Estimates, from a fitted model

For each compound: ML-estimated thermal conductivity λ [W m⁻¹ K⁻¹]; ML-estimated rigidity modulus [gigapascals]
AgFe₂S₈Sb₅Se₂ is 0.88 17.4
Sc₀.₁₃Al₀.₈₇N is 8.5 105
Zn0.15Cd0.85Te is 2.34 15.2
Rb₂AgPSe₄ is 0.467 8.1
Pr3F2S2AsO4 is 1.65 41.1
SrO3 is 1.72 32.5
MgGeAs₂ is 8.4 27.4
Sr2SiTe2S2 is 0.86 17.9
Mg₂FeS₄ is 2.27 27.5
Ho₃Fe₅O₁₂ is 5.4 74
CuSn₃P₄ is 8.0 34.6
K2EuCdSb2 is 1.05 15.0
FeSbS₂ is 2.37 32.3
Tm₉Zn₄Bi₉ is 1.42 32.5
MnPTe₃ (No. 12) is 3.31 14.8
SrTe3 is 2.01 18.1
Ba₃Zn₇Ge₇ is 14.8 37.6
Sn₃NiSe₆ is 1.17 19.0
Sr1.4Ba0.6CoO2Cu2S2 is 1.57 38.0
LiY0.98Sc0.02F4 is 5.4 34.9
Li₃S₈ is 2.35 11.7
KLaTe₃Cd is 0.80 11.5
NaY₀.₈₂Lu₀.₁₈F₄ (No. 88) is 3.94 31.9
TbMgPd is 14.5 21.5
TmSbRu is 11.7 53
AuP₂ (No. 14) is 2.72 41.8
VCr₃S₈ is 5.2 36.0
CaLa2MnO6 is 2.35 67
Hf₃Pt₃Sb₄ is 2.43 57
Tb₃Cr₀.₉₇In₀.₀₃Se₆ is 0.96 35.0
Cd₀.₆Be₀.₄Te is 2.21 20.0
Yb₁.₅Er₀.₅Si₂O₇ is 3.92 67